Surrogate-model predictions

Crystal & Theory & Remark & Work of separation [J/m²] \\
\hline
R-3m Ba3As2O8(01-12) on I-42d CuInSe2(110) & surrogate r2SCAN+rVV10 & - & 0.83 \\
Im-3m Cs(100)/Cmcm CaPtO₃(011) & surrogate r2SCAN+rVV10 & this method failed a lab check: work of separation & 1.9 \\
P4₂/mnm RuO₂(101)/Pm-3m TmTl(110) & surrogate r2SCAN+rVV10 & - & 3.35 \\
Pm-3m BaSnO₃(100)/Pnnm FeSe₂(101) & surrogate r2SCAN+rVV10 & - & 0.73 \\
P2₁/c LaTaO₄(001)/P-43m Cu₃TaS₄(110) & surrogate r2SCAN+rVV10 & - & 1 \\
I41md NbP(103) on Pm-3m TiTc(111) & surrogate r2SCAN+rVV10 & - & 4.05 \\
P2₁/m MoTe₂(001)/P6₃/mcm Mn₅Ge₃(10-10) & surrogate r2SCAN+rVV10 & - & 0.76 \\
C2/m TaAs₂(10-1)/P4/mmm FePt(001) & surrogate r2SCAN+rVV10 & - & 3.58 \\
Pnma MoO₃(100)/F-43m AlP(100) & surrogate r2SCAN+rVV10 & - & 1.61 \\
P6₃mc MoN(10-10)/F-43m NiMnSb(110) & surrogate r2SCAN+rVV10 & - & 2.5 \\
Fm-3m LiI(100)/I4/mmm Na₂HgO₂(001) & surrogate r2SCAN+rVV10 & - & 0.23 \\
Fddd Sc₂S₃(001)/I-42d ZnGeP₂(110) & surrogate r2SCAN+rVV10 & - & 1.2 \\